According to ML-r2SCAN+rVV10, the Pb₅S₂I₆ homobilayer (remark: this method failed a lab check) has an ideal work of separation of 0.22 J/m2.
According to ML-HSE06 with spin–orbit coupling, the In₀.₁₂₅Ga₀.₈₇₅As₀.₅P₀.₅/InP heterojunction grown on GaAs(001) (remark: this method failed a lab check) has a ΔEv (In₀.₁₂₅Ga₀.₈₇₅As₀.₅P₀.₅ relative to InP) of 0.1 eV.
At the ML-HSE06 with spin–orbit coupling level, the In₀.₃₇₅Al₀.₆₂₅As₀.₆₂₅P₀.₃₇₅/Al₀.₃₁₂₅Ga₀.₆₈₇₅As₀.₇₅Sb₀.₂₅ heterojunction grown on GaSb(001) (remark: this method failed a lab check) shows a ΔEc (Al₀.₃₁₂₅Ga₀.₆₈₇₅As₀.₇₅Sb₀.₂₅ relative to In₀.₃₇₅Al₀.₆₂₅As₀.₆₂₅P₀.₃₇₅) of -0.2 eV.
At the ML-r2SCAN+rVV10 with HSE06 band edges level, P-6m2 TaN(11-20) on Pbcn CaNb2O6(100) (remark: this method failed a lab check) shows an electron injection barrier of 0.7 eV.
According to ML-r²SCAN, amorphous Ta₀.₇₈Y₀.₁₁Hf₀.₁₁O₂.₃₃₅ (remark: a learned potential made the glass) has a zero-frequency dielectric constant of 19.
According to ML-r2SCAN+rVV10 with HSE06 band edges, 1L HfSe₂ contacted by VS₂ (remark: this method failed a lab check) has an electron injection barrier of 0.8 eV.
According to ML-HSE, Sr₂AsI (space group #166) has a high-frequency dielectric constant ε∞ of 5.2.
At the ML-HSE level, the strontium chromium titanium oxide SrCrTiO₆ (space group #139) shows a predicted energy band gap of 2.3 eV.
According to ML-HSE, the (001) K₂UTe₂O₁₀ surface (space group #12) (from the bulk band edges) has an ionization energy of 6.7 eV.
At the ML-r2SCAN and r2SCAN+rVV10 level, S₂O₃F₂ (space group #2) shows a high-frequency dielectric constant ε∞ of 2.5.
According to ML-r²SCAN, NaSn₂(TaO₄)₃ (space group #167) has a mh of 2.7 m_e.
According to ML-r2SCAN+rVV10, the palladium iridium vanadium sulfide PdIrVS₄ (space group #74) has a formation enthalpy of -0.7 eV per atom.